amorphous Ge-Mg-Sc-La-O-N (cation ratio Ge:Mg:Sc:La = 57:19:13:11, N/(N+O) = 0.21) / an ML model of a learned potential / mass density 4.23 g/cc